Values estimated by a neural network for real and hypothetical materials.

We ran ML-r²SCAN+rVV10 on Zr₂S₃ in C2/m and found that its daylight through a 10 nm film is 70.2 %.
We ran ML-r2SCAN meta-GGA on MgZnNiLaAs in P4/nmm and found that its transverse sound speed is 2.62 km/s.
When AgMg (110) on an Al₂SiO₅ (101) substrate is calculated with ML-r²SCAN+rVV10 (remark: this method failed a lab check), the contact angle is 99 degrees.
When Zn₁₆Ti in Cmcm is calculated with ML-r2SCAN meta-GGA, the lowest plasma frequency is 3.17 eV.
When Ce5Cu2Ni16 in P2/m is calculated with ML-r2SCAN meta-GGA, the resistivity times mean free path along best axis is 24.2 ×10⁻¹⁶ Ω m².
We ran ML-r²SCAN+rVV10 shifted to the HSE06 gap on VC₁₀P₂H₈F₃ in I222 and found that its efficiency of an ideal solar cell 0.5 μm thick by direct absorption is 4.9 %.
We ran ML-r²SCAN+rVV10 on SnSiSe4 in Pmna and found that its magnetic moment is 0.000 μB/atom.
We ran ML-r2SCAN meta-GGA on Pd₆Re₃Cu₂₄Se₂₂ in R3̄ and found that its absorption of a small sphere in water (400 to 700 nm) is 15.5 μm²/μm³.
We ran ML-r2SCAN meta-GGA on InP₃O₉ in Cc and found that its distance to the next conduction band is 0.98 eV.
We ran ML-r2SCAN meta-GGA on Sr₅CaB₃Pt₉ in P3̄m1 and found that its density is 10.9 g/cm³.
When B₁₆H₂₀N₂O₈ in P1̄ is calculated with ML-r²SCAN with spin–orbit coupling, the conduction spin splitting coefficient α is 0.0000 eV Å.
We ran ML-DD-RSH-CAM on a Na vacancy defect (v(Na)) in SnNa₅As₃ in P2₁/c (remark: further charges may be stable) and found that its transition level below conduction band (0/-1) is 1.18 eV.